Output of a DFT surrogate for real and hypothetical materials (not calculations):

crystal & symmetry & case & functional & remark & result \\
\hline
monolayer BiOCl on Co(0001) & - & - & ML-r2SCAN+rVV10 & - & energy per unit area to separate the interface into unrelaxed slabs 0.46 J/m² \\
Ni2PtSi2 & P4/mbm & (100) surface & ML-r²SCAN & - & S adsorption energy (r2SCAN) -1.29 eV \\
glassy gallium-tellurium (6 at.% Ga and 94 at.% Te) & - & - & ML-r2SCAN with HSE06's shift & a learned potential made the glass; this method failed a lab check & predicted Tauc optical gap 0.51 eV \\
KMg4P3 & P4/mmm & - & ML-r²SCAN & - & static ε$_{r}$ 13.7 \\
Li4V3Fe2Rh5O19 & R3m & (11-26) surface & ML-r²SCAN & - & ionisation energy 4.62 eV \\
HfTa5W6 & Immm & neutral Ta vacancy, Ta-rich & ML-r²SCAN & - & E$_{form}$ 3.95 eV \\
LaTa gate on a-HfSiO$_{4}$ & - & - & ML-r²SCAN & a learned potential made the glass; this method failed a lab check & metal gate effective work function 3.71 eV \\
Cs$_{2}$ThSnTe$_{4}$ & P2/m & - & ML-r2SCAN+rVV10 & - & heat of formation -1.18 eV per atom \\
Sr4Sn3O10 & I4/mmm & interstitial Sn & ML-r2SCAN with HSE06 band edges & further charges may be stable & transition level ε(0/+) measured from the VBM 3.66 eV \\
amorphous SiO$_{2}$/HfO$_{2}$ gate stack with TiO_x dipole layer & - & - & ML-r²SCAN & a learned potential made the glass; this method failed a lab check; the HfO2 is largely crystalline & V$_{th}$ shift -0.090 V \\
CdZn$_{3}$Be$_{4}$Se$_{8}$ & Pm & - & ML-r²SCAN & - & heat of formation -0.84 eV per atom \\
glassy Zr$_{20.2}$Al$_{10.9}$Li$_{3.7}$B$_{2.6}$O$_{62.5}$ & - & - & ML-r2SCAN+rVV10 & a learned potential made the glass & Young's modulus E 131 GPa \\